{"compound": "La3Co4B4N3", "space_group": "No. 139", "method": "ML-DFT-r2SCAN", "unscreened Drude plasma frequency ħω_p [eV]": 2.35}
{"compound": "CaMn(BO3)2", "space_group": "R-3c", "method": "ML-DFT-r2SCAN", "energy of the next conduction band above the lowest one [eV]": 0.06}
{"compound": "Ba2Au6AgSi", "space_group": "No. 225", "method": "ML-DFT-r2SCAN", "spectral reflectance R(λ) at 450 nm [%]": 46.3}
{"compound": "MnV3In3Cl6F7", "space_group": "No. 4", "method": "ML-r²SCAN+U shifted to the HSE06 gap", "Abbe value": 18.0}
{"compound": "ZnBe3O4", "space_group": "I-42m", "system": "(001) surface, from the bulk band edges", "method": "ML-DFT-r2SCAN", "CBM depth below vacuum [eV]": 0.83}
{"compound": "Mn2Te3O8", "space_group": "No. 12", "system": "at 300 K", "method": "ML-r²SCAN+U", "Wigner coherence term as a percentage of total κ_L": 13.2}
{"compound": "Ta2Mn3Nb5N10", "space_group": "No. 139", "method": "ML-DFT-r2SCAN", "ε_2 at 1.5 eV excluding the intraband (Drude) term": 21.0}
{"compound": "C16H17NO4S2", "space_group": "No. 2", "method": "ML-r²SCAN+rVV10", "Poisson ratio (ν)": 0.310}